# Estimates from a network trained on simulations

ML-r2SCAN+U run on Ba4Zr2Fe3AgO16 (Cmcm) (remark: probably metallic, and in good metals electrons carry most of the heat) finished: minimum lattice thermal conductivity = 1.37 W/m-K
ML-DFT (r2SCAN) run on LiGaMo2O8 (P-1) finished: minimum lattice thermal conductivity = 1.06 W/m-K
ML-DFT (r2SCAN) run on CaGa2TiO6 (R3) finished: minimum lattice thermal conductivity = 1.69 W/m-K
ML-DFT (r2SCAN) run on Al2CrTe4 (Imma) (remark: probably metallic, and in good metals electrons carry most of the heat) finished: minimum lattice thermal conductivity = 0.441 W/m-K
ML-DFT (r2SCAN) run on Ca2AgZn6 (Fm-3m) (remark: probably metallic, and in good metals electrons carry most of the heat) finished: minimum lattice thermal conductivity = 0.532 W/m-K
ML-DFT (r2SCAN) run on Y3Ni3As3Ir2Rh4 (Pmm2) (remark: probably metallic, and in good metals electrons carry most of the heat) finished: minimum lattice thermal conductivity = 0.91 W/m-K
ML-DFT (r2SCAN) run on Sc2MnN (P4/mmm) (remark: probably metallic, and in good metals electrons carry most of the heat) finished: minimum lattice thermal conductivity = 1.41 W/m-K
ML-DFT (r2SCAN) run on SrAg2Se2 (I4_1/amd) finished: minimum lattice thermal conductivity = 0.388 W/m-K
ML-r2SCAN+rVV10 run on Rb2SrSi5Ge6Sb4As9 (C2/m) finished: minimum lattice thermal conductivity = 0.447 W/m-K
ML-r2SCAN+rVV10 run on H21C13Br2N3O2 (P1) finished: minimum lattice thermal conductivity = 0.84 W/m-K
ML-DFT (r2SCAN) run on TiCoAl2 (P4/mmm) (remark: probably metallic, and in good metals electrons carry most of the heat) finished: minimum lattice thermal conductivity = 1.58 W/m-K
ML-DFT (r2SCAN) run on La3SbO3 (C2/m) finished: minimum lattice thermal conductivity = 0.660 W/m-K